Machine-learning estimates, not calculations

tetragonal TiAlN₂ (001) [rock salt (100)] on α-Ti₂Se (100) / estimated r²SCAN+rVV10 / W_sep: 2.2 J m-2
cubic BaF₂ (111) on rhombohedral KPrO₂ (0001) / estimated r²SCAN+rVV10 / W_sep: 0.2 J m-2
Pmmn Cu3Al(100) on C2/m In2Ge2O7(010) / estimated r²SCAN+rVV10 (remark: this method failed a lab check: work of separation) / W_sep: 2.1 J m-2
delafossite PtCoO₂ (0001) on cubic BaMoO₃ (111) / estimated r²SCAN+rVV10 / W_sep: 5 J m-2
hexagonal FeSn (0001) on monoclinic ZnSiO₃ (100) / estimated r²SCAN+rVV10 (remark: this method failed a lab check: work of separation) / W_sep: 1.5 J m-2
Pm-3m LaZn(111) on Pm-3m Fe4N(111) / estimated r²SCAN+rVV10 / W_sep: 3 J m-2
P63/mmc Hf2S(0001) on Im-3m Ir3Ge7(110) / estimated r²SCAN+rVV10 / W_sep: 3.7 J m-2
CsCl-type SmRh (100) on cubic NiAl (111) / estimated r²SCAN+rVV10 / W_sep: 4.4 J m-2